Estimated by a model fitted to DFT

[estimated r2SCAN+rVV10] Cmcm ScSi(111) on a P6₃/mmc PtSb(101̄0) substrate: work of interfacial separation = 1.66 J/m2
[estimated r2SCAN+rVV10] C2/m In2Ge2O7(110) on Fm-3m NaCl(110): work of interfacial separation = 0.79 J/m2
[estimated r2SCAN+rVV10] I4̄3d Cu₁₅Si₄(100) on a P4₂/ncm AuI(001) substrate (remark: this method failed a lab check: work of separation): work of interfacial separation = 0.62 J/m2
[estimated r2SCAN+rVV10] P6̄m2 LiPd(101̄0) on an I4/mmm NbGa₃(112) substrate: work of interfacial separation = 2.98 J/m2